Estimated by a model fitted to DFT

When Pm-3m HoHg(111) on P63/mmc WB2(0001) is calculated with surrogate r²SCAN+rVV10, the interfacial work of separation is 3.59 J m⁻².
We ran surrogate r²SCAN+rVV10 on Pm-3m TaIr3(111) on P63/mmc Ta2GaC(0001) and found that its interfacial work of separation is 5.97 J m⁻².
When Ir(111) on a Ca4Sb2O(001) substrate is calculated with surrogate r²SCAN+rVV10 (remark: this method failed a lab check: work of separation), the interfacial work of separation is 2.09 J m⁻².
When AlP(110) on an AlGaAs2(112) [zincblende (110)] substrate is calculated with surrogate r²SCAN+rVV10, the interfacial work of separation is 2.06 J m⁻².
We ran surrogate r²SCAN+rVV10 on NdGa2(0001) on an In2Ge2O7(010) substrate (remark: this method failed a lab check: work of separation) and found that its interfacial work of separation is 3.06 J m⁻².
When Ni2Si(101) on a BaMg2Sb2(10-11) substrate is calculated with surrogate r²SCAN+rVV10 (remark: this method failed a lab check: work of separation), the interfacial work of separation is 1.44 J m⁻².
When Cmcm Pd3S(111) on Fm-3m NaI(100) is calculated with surrogate r²SCAN+rVV10 (remark: this method failed a lab check: work of separation), the interfacial work of separation is 0.77 J m⁻².
When CuAlS2(101) on a SrF2(110) substrate is calculated with surrogate r²SCAN+rVV10, the interfacial work of separation is 0.87 J m⁻².
We ran surrogate r²SCAN+rVV10 on P6/mmm NdGa2(0001) on P-31c Ti3O(0001) and found that its interfacial work of separation is 3.08 J m⁻².
When Cmcm ZrSi2(010) on Pm-3m MgPd(110) is calculated with surrogate r²SCAN+rVV10, the interfacial work of separation is 2.97 J m⁻².
We ran surrogate r²SCAN+rVV10 on Pbcn V2C(110) on I4/m Ti5Te4(110) and found that its interfacial work of separation is 2.25 J m⁻².
When Pt3Ge(112) on a CoSi2(110) substrate is calculated with surrogate r²SCAN+rVV10, the interfacial work of separation is 3.79 J m⁻².
We ran surrogate r²SCAN+rVV10 on Fd-3m LiZn(111) on P-31m InSiTe3(0001) (remark: this method failed a lab check: work of separation) and found that its interfacial work of separation is 1.07 J m⁻².
When ScAl3(100) on a TaN(11-20) (P-62m) substrate is calculated with surrogate r²SCAN+rVV10, the interfacial work of separation is 3.33 J m⁻².
When Pt2Si(112) on a Ti3InN(100) substrate is calculated with surrogate r²SCAN+rVV10, the interfacial work of separation is 3.46 J m⁻².
When AgAlTe2(101) on a RuSi(110) substrate is calculated with surrogate r²SCAN+rVV10, the interfacial work of separation is 1.18 J m⁻².
When Pm-3m LaPb3(100) on P63/mmc Zr3Al3C5(0001) is calculated with surrogate r²SCAN+rVV10, the interfacial work of separation is 1.76 J m⁻².
When CuS(0001) on a SnSe2(0001) substrate is calculated with surrogate r²SCAN+rVV10 (remark: this method failed a lab check: work of separation), the interfacial work of separation is 0.87 J m⁻².
When In(001) on a TiO2(112) (I41/amd) substrate is calculated with surrogate r²SCAN+rVV10 (remark: this method failed a lab check: work of separation), the interfacial work of separation is 0.56 J m⁻².
We ran surrogate r²SCAN+rVV10 on P63/mmc NiSb(10-11) on Fm-3m KBr(110) (remark: this method failed a lab check: work of separation) and found that its interfacial work of separation is 0.63 J m⁻².
We ran surrogate r²SCAN+rVV10 on ZrN(100) on a Mg2Sn(110) substrate (remark: this method failed a lab check: work of separation) and found that its interfacial work of separation is 1.22 J m⁻².
We ran surrogate r²SCAN+rVV10 on a film of Cd(0001) on LaGaO3(010) (remark: this method failed a lab check: a work of adhesion's change between two substrates) and found that its interfacial work of separation is 1.26 J m⁻².
We ran surrogate r²SCAN+rVV10 on MgAl2O4(100) on a ZnSb(100) substrate and found that its interfacial work of separation is 0.99 J m⁻².
When Pt3Te4(0001) on a PdSe(100) substrate is calculated with surrogate r²SCAN+rVV10 (remark: this method failed a lab check: work of separation), the interfacial work of separation is 0.68 J m⁻².
When a film of Zr(0001) on TiC(001) is calculated with surrogate r²SCAN+rVV10 (remark: this method has passed no lab check, and failed one on pairs that react), the interfacial work of separation is 3.63 J m⁻².
We ran surrogate r²SCAN+rVV10 on V3B4(001) on a KTbS2(0001) substrate (remark: this method failed a lab check: work of separation) and found that its interfacial work of separation is 0.42 J m⁻².
We ran surrogate r²SCAN+rVV10 on Pm-3m TmIn3(100) on P-4m2 HgCdTe2(100) [zincblende (110)] (remark: this method failed a lab check: work of separation) and found that its interfacial work of separation is 1.13 J m⁻².
We ran surrogate r²SCAN+rVV10 on Nb3Au(100) on a ZrTe3(001) substrate and found that its interfacial work of separation is 2.22 J m⁻².
When DyH2(110) on an YF3(010) substrate is calculated with surrogate r²SCAN+rVV10 (remark: this method failed a lab check: work of separation), the interfacial work of separation is 0.79 J m⁻².
When Ti5Si3(10-10) on a MgWO4(110) substrate is calculated with surrogate r²SCAN+rVV10 (remark: this method failed a lab check: work of separation), the interfacial work of separation is 2.84 J m⁻².
We ran surrogate r²SCAN+rVV10 on TiN(100) on a Pd3B(001) substrate and found that its interfacial work of separation is 2.07 J m⁻².
When CoAl(110) on Si3N4(10−10) (β-silicon nitride structure) is calculated with surrogate r²SCAN+rVV10 (remark: this method failed its lab check), the interfacial work of separation is 2.11 J m⁻².